crystal & space group & theory & estimated VBM–CBM gap [eV] \\
\hline
Co3Cu2P4Pd3O19 & P1 & ML-HSE06 & 2.3 \\